Values estimated by a neural network for known or invented materials.

We ran ML-r2SCAN on the tantalum hemicarbide/germanium(111) interface and found that its interfacial energy is 1.28 J m-2. We ran ML-r2SCAN on ZrMo2 on InP(110) and found that its interfacial energy is -0.28 J m-2. We ran ML-r2SCAN on the ditantalum boride/germanium(001) interface and found that its interfacial energy is 1.37 J m-2. We ran ML-r2SCAN on the vanadium/α-Ga2O3(11-20) interface and found that its interfacial energy is -3.83 J m-2. We ran ML-r2SCAN on Gd3Si5 on Ga2AsSb(001) and found that its interfacial energy is 0.04 J m-2. When the V2Ga5/gallium phosphide (110) interface is calculated with ML-r2SCAN, the interfacial energy is 1.12 J m-2. We ran ML-r2SCAN on the ErGa3/gallium arsenide (001) interface and found that its interfacial energy is 0.19 J m-2. We ran ML-r2SCAN on Mo2C on AlGaSb2(110) and found that its interfacial energy is 1.40 J m-2.